Neural-network predictions for possibly hypothetical materials

We ran ML-r2SCAN+rVV10 with HSE06 band edges on the interface between K(110) and Si2N2O(110) and found that its n-type SBH is 3.1 eV.